Estimates for ideal, clean interfaces

Formula  Theory  Remark  Ideal work of separation [J m-2]
Pm-3m Ni3Ge(111) on P42/mbc SeO2(100)  surrogate r2SCAN+rVV10  this method failed a lab check: work of separation  0.67
InTaO$_4$(010) [P2/c]/YFeO$_3$(110) [Pnma] interface  surrogate r2SCAN+rVV10  -  1.93
Fd-3m SrPd2(110) on Pnma Ir2Si(001)  surrogate r2SCAN+rVV10  -  3.34
LaMg$_2$(111) [Fd-3m]/NdCd(111) [Pm-3m] interface  surrogate r2SCAN+rVV10  -  1.8
CuI(100) [F-43m]/KAuO$_2$(010) [Pmmm] interface  surrogate r2SCAN+rVV10  -  0.27
TlAgTe(100) [Pnma]/RbSmO$_2$(10-14) [R-3m] interface  surrogate r2SCAN+rVV10  -  0.57
TbHg(100) [Pm-3m]/NbB$_2$(11-20) [P6/mmm] interface  surrogate r2SCAN+rVV10  -  3.5
Sc$_5$Si$_3$(10-10) [P6$_3$/mcm]/Ta$_2$C(01-11) [P-3m1] interface  surrogate r2SCAN+rVV10  -  3.14
WB(112) [I4$_1$/amd]/AuI(001) [P4$_2$/ncm] interface  surrogate r2SCAN+rVV10  this method failed a lab check: work of separation  0.72
In(110) [I4/mmm]/Mo$_5$Ge$_3$(110) [I4/mcm] interface  surrogate r2SCAN+rVV10  -  2.34
I4/mcm W2B(211) on P6/mmm BaAg5(10-10)  surrogate r2SCAN+rVV10  -  2.36
Cmcm CaTi2O4(001) on P213 RuSi(100)  surrogate r2SCAN+rVV10  this method failed a lab check: work of separation  2.09
TbHg(110) [Pm-3m]/Mg$_3$P$_2$O$_8$(011) [P2$_1$/c] interface  surrogate r2SCAN+rVV10  this method failed a lab check: work of separation  1.06
Lu(10-11) [P6$_3$/mmc]/Pt(100) [Fm-3m] interface  surrogate r2SCAN+rVV10  -  6.03
TmIn$_3$(100) [Pm-3m]/HfZrO$_4$(001) [P-1] [baddeleyite (001)] interface  surrogate r2SCAN+rVV10  this method failed a lab check: work of separation  1.51
Sr$_2$NBr(10-14) [R-3m]/KBiS$_2$(10-14) [R-3m] interface  surrogate r2SCAN+rVV10  -  1.21
NaHF$_2$(01-12) [R-3m]/GeTe(110) [Fm-3m] interface  surrogate r2SCAN+rVV10  -  0.25
Ag(110) [Fm-3m]/ScNiBi(100) [F-43m] interface  surrogate r2SCAN+rVV10  this method failed a lab check: work of separation  1.75
TaN(10-11) [P-62m]/SrSn(010) [Cmcm] interface  surrogate r2SCAN+rVV10  -  1.41
ZrTe$_5$(010) [Cmcm]/BaAgP(0001) [P6$_3$/mmc] interface  surrogate r2SCAN+rVV10  this method failed a lab check: work of separation  0.63
V$_5$Si$_3$(110) [I4/mcm]/HfRu(110) [Pm-3m] interface  surrogate r2SCAN+rVV10  -  4.25
Pca21 Bi2MoO6(110) on Cmcm KCuO2(010)  surrogate r2SCAN+rVV10  -  0.59
Pm-3m YPd3(111) on R-3m Cs2O(0001)  surrogate r2SCAN+rVV10  this method failed a lab check: work of separation  0.59
CoAl$_2$O$_4$(100) [Fd-3m]/NaCl(100) [Fm-3m] interface  surrogate r2SCAN+rVV10  -  0.82
Fm-3m NbN(100) on Cmcm Zr3AlN(001)  surrogate r2SCAN+rVV10  -  2.76
Cr(110) coating on PdSi(111)  surrogate r2SCAN+rVV10  this method has passed no lab check, and failed one on pairs that react  3.55
IrSi(010) [Pnma]/CoSn$_2$(101) [I4/mcm] interface  surrogate r2SCAN+rVV10  -  2.5
Cu(100) [Fm-3m]/BaMg$_2$Sb$_2$(0001) [P-3m1] interface  surrogate r2SCAN+rVV10  this method failed a lab check: work of separation  1.53
Ca$_3$SnO(110) [Pm-3m]/CuI(110) [F-43m] interface  surrogate r2SCAN+rVV10  -  0.88
Hf(0001) coating on B-terminated VB$_2$(0001)  surrogate r2SCAN+rVV10  this method has passed no lab check, and failed one on pairs that react  7.3
CoSn$_2$(101) [I4/mcm]/MoSi$_2$(001) [I4/mmm] interface  surrogate r2SCAN+rVV10  -  2.01
P-6m2 TaN(10-11) on Cmce CoGe2(110)  surrogate r2SCAN+rVV10  -  3.8